LaP<sub>2</sub>Pd (P4/nmm, no. 129) / ML-r2SCAN / interband ε2 (2 eV) 8.8
Ir<sub>5</sub>Mo<sub>4</sub> (I4/mmm, no. 139) / ML-r2SCAN / interband ε2 (2 eV) 40.9
Ga<sub>4</sub>P<sub>4</sub>Sc<sub>3</sub> (Immm, no. 71) / ML-r2SCAN / interband ε2 (2 eV) 19.6
CTiZr (P3m1, no. 156) / ML-r2SCAN / interband ε2 (2 eV) 11.6